Surrogate-model predictions

A pair made of lutetium incorporated on the zinc sublattice and an oxygen interstitial in TeZn was studied in ML-estimated HSE, where its Eb ((Lu_Zn-O_i)′ from Lu_Zn′ + O_i×, positive = bound) equals 0.35 eV. Within ML-HSE, a pair made of a fluorine interstitial and a native oxygen interstitial in bixbyite In2O3 in Ia-3, no. 206 is found to have an Eb ((F_i-O_i)• from F_i× + O_i•, positive = bound) of 0.77 eV. A pair made of lutetium incorporated on the boron sublattice and tungsten incorporated on the boron sublattice in hexagonal BN was studied in estimated HSE, where its Eb ((Lu_B-W_B)• from Lu_B× + W_B•, positive = bound) equals 0.72 eV. Within ML-HSE, a pair made of zirconium incorporated on the aluminum sublattice and a fluorine interstitial in θ-Al2O3 in C2/m, no. 12 is found to have an Eb (neutral pair from neutral constituents, positive = bound) of 5.15 eV. A pair made of a gallium-on-antimony antisite defect and a copper interstitial in GaSb was studied in surrogate HSE, where its Eb (neutral pair from neutral constituents, positive = bound) equals 1.28 eV. Within estimated HSE, a pair made of carbon incorporated on the gallium sublattice and tellurium incorporated on the arsenic sublattice in AsGa is found to have an Eb ((C_Ga-Te_As)•• from C_Ga• + Te_As•, positive = bound) of -0.22 eV. Within ML-estimated HSE, a pair made of oxygen on a lattice site and a sodium interstitial in cubic diamond (C) is found to have an Eb (Fermi energy at the conduction band edge, positive = bound) of 5.1 eV. A pair made of hafnium incorporated on the gallium sublattice and a native gallium interstitial in GaN was studied in estimated HSE, where its Eb ((Hf_Ga-Ga_i)•••• from Hf_Ga• + Ga_i•••, positive = bound) equals -1.05 eV. Within ML-HSE, a pair made of lanthanum incorporated on the gallium sublattice and a native zinc interstitial in GaInO4Zn in P2/m, no. 10 (an ordered alloy) is found to have an Eb ((La_Ga-Zn_i)× from La_Ga× + Zn_i×, positive = bound) of 0.35 eV. Within ML-HSE, a pair made of tantalum incorporated on the silicon sublattice and a hydrogen interstitial in β-N4Si3 is found to have an Eb ((Ta_Si-H_i)•• from Ta_Si• + H_i•, positive = bound) of -0.51 eV. A pair made of sulfur on a lattice site and a lithium interstitial in Ge was studied in estimated HSE, where its Eb (neutral pair from neutral constituents, positive = bound) equals 0.61 eV. Within ML-estimated HSE, a pair made of carbon incorporated on the oxygen sublattice and tantalum incorporated on the strontium sublattice in tetragonal O3SrTi is found to have an Eb ((C_O-Ta_Sr)••••••• from C_O•••• + Ta_Sr•••, positive = bound) of 0.28 eV. A pair made of tin incorporated on the germanium sublattice and an oxygen interstitial in zinc-blende GeSi in F-43m, no. 216 (an ordered alloy) was studied in surrogate HSE, where its Eb ((Sn_Ge-O_i)× from Sn_Ge× + O_i×, positive = bound) equals 0.02 eV. Within estimated HSE, a pair made of carbon incorporated on the aluminum sublattice and a hydrogen interstitial in AlAs is found to have an Eb (neutral pair from neutral constituents, positive = bound) of 2.96 eV. Within estimated HSE, a pair made of carbon incorporated on the oxygen sublattice and lutetium incorporated on the zirconium sublattice in HfO4Zr in Pc, no. 7 (an ordered alloy) is found to have an Eb ((C_O-Lu_Zr)••• from C_O•••• + Lu_Zr′, positive = bound) of 0.78 eV. A pair made of yttrium incorporated on the zinc sublattice and a chromium interstitial in cubic SZn was studied in ML-predicted HSE, where its Eb ((Y_Zn-Cr_i)• from Y_Zn• + Cr_i×, positive = bound) equals 0.4 eV.